formula; space group; system; theory; energy separation between the deepest defect level and the nearest band edge [eV]
NbTe2I2; P-1; interstitial Mg; ML-r2SCAN+rVV10, against HSE06's band edges; 0.59
orthorhombic cadmium telluride (CdTe); Pnnm, no. 58; Sb dopant on a Te site; ML-r2SCAN+rVV10, against HSE06's band edges; 0.51
orthorhombic Tl12P14S2O33; I222, no. 23; missing O atom; ML-r2SCAN, against HSE06's band edges; 1.41
monoclinic BeMgSi2N4; Pc, no. 7; Ni dopant on a Si site; ML-r2SCAN, against HSE06's band edges; 2.36
Lu2Hf2O7; Fd-3m; interstitial H; ML-r2SCAN, against HSE06's band edges; 1.62
CdZnSi2As4; I-4; interstitial H; ML-r2SCAN+rVV10, against HSE06's band edges; 0.74
rhombohedral BeP2O4; R-3, no. 148; Si dopant on a P site; ML-r2SCAN+rVV10, against HSE06's band edges; 2.31
monoclinic PS2; C2/m, no. 12; P antisite on the S site; ML-r2SCAN+rVV10, against HSE06's band edges; 0.61
monoclinic Cd3Se2S; Cc, no. 9; As dopant on a Se site; ML-r2SCAN+rVV10, against HSE06's band edges; 0.66
triclinic ordered Sb2Se0.75S2.25; P-1, no. 2; N at an interstitial site; ML-r2SCAN+rVV10, against HSE06's band edges; 0.73
tetragonal hafnium germanate (HfGeO4); I4_1/amd, no. 141; O self-interstitial; ML-r2SCAN, against HSE06's band edges; 2.49
cubic magnesium telluride (MgTe); F-43m, no. 216; H at an interstitial site; ML-r2SCAN, against HSE06's band edges; 1.53
trigonal ordered Ge0.5Si0.5O2; P3_121, no. 152; N at an interstitial site; ML-r2SCAN, against HSE06's band edges; 2.66
tetragonal TiHf3Pb4O12; I4mm, no. 107; missing O atom; ML-r2SCAN, against HSE06's band edges; 0.79
CdZn3Se4; P-43m; interstitial Ga; ML-r2SCAN, against HSE06's band edges; 0.55
orthorhombic BSBr; Pca2_1, no. 29; As dopant on a S site; ML-r2SCAN+rVV10, against HSE06's band edges; 1.78
monoclinic lanthanum(III) tungstate (La2W3O12); C2/c, no. 15; Nb dopant on a W site; ML-r2SCAN, against HSE06's band edges; 1.37
low-pressure magnesium boron nitride; -; H at an interstitial site; ML-r2SCAN, against HSE06's band edges; 0.444
orthorhombic MoCu2O4; Fddd, no. 70; H at an interstitial site; ML-r2SCAN, against HSE06's band edges; 1.15
monoclinic SnBe2O4; Pc, no. 7; H at an interstitial site; ML-r2SCAN, against HSE06's band edges; 0.62
monoclinic yttrium tantalate (YTaO4); C2/c, no. 15; C at an interstitial site; ML-r2SCAN, against HSE06's band edges; 2.78
Na2YSn(PO4)3; Cc; Si on P's site; ML-r2SCAN, against HSE06's band edges; 1.80
monoclinic Be2MgS3; Cc, no. 9; Pd dopant on a Mg site; ML-r2SCAN, against HSE06's band edges; 1.64
cubic La3Sb5O12; I-43m, no. 217; Ni dopant on a Sb site; ML-r2SCAN, against HSE06's band edges; 1.46
PbSnP4N8; Cm; Ti on P's site; ML-r2SCAN+rVV10, against HSE06's band edges; 0.96
orthorhombic Sr2SiSe4; Pna2_1, no. 33; Cl at an interstitial site; ML-r2SCAN, against HSE06's band edges; 1.17
triclinic Bi2Ca2O5; P-1, no. 2; F at an interstitial site; ML-r2SCAN, against HSE06's band edges; 1.17
monoclinic TeSO4; Cc, no. 9; Tc dopant on an O site; ML-r2SCAN, against HSE06's band edges; 1.93
rhombohedral IrCr3O6; R-3, no. 148; Ir self-interstitial; ML-r2SCAN, against HSE06's band edges; 1.12
CuSi2BN4; Pmn21; Ge on B's site; ML-r2SCAN, against HSE06's band edges; 1.19
tetragonal Bi2OSe2; P4/nmm, no. 129; Fe dopant on a Bi site; ML-r2SCAN+rVV10, against HSE06's band edges; 0.351
defect chalcopyrite zinc indium selenide; -; Li dopant on a Zn site; ML-r2SCAN+rVV10, against HSE06's band edges; 0.319